Neural-network predictions for real and hypothetical materials:

ML-r²SCAN run on Pt4Ta(102) [#123] finished: work function = 5.1 eV
ML-r²SCAN run on Ni14SnSb [P4/mmm], (111) surface finished: work function = 4.6 eV
ML-r²SCAN run on ScAu8Ga2 [P-1] finished: bulk modulus = 124 GPa
ML-r²SCAN run on Ru2Ag2ScCa3O11 [#119] finished: bulk modulus = 142 GPa
ML-HSE run on Ni2PdIrSi2 [P4mm] finished: estimated band gap = 0.0 eV
ML-r²SCAN run on lanthanum metal [#194], Fe in dilute solid solution finished: heat of solution from its element = 1.1 eV
ML-r²SCAN run on TiAl on InGaAs2(110) finished: interface energy = 0.4 J/m²
ML-HSE run on ordered Ba0.5Ca0.5Se [#129], As_Se center (remark: further charges may be stable) finished: transition level above valence band (+1/0) = 0.5 eV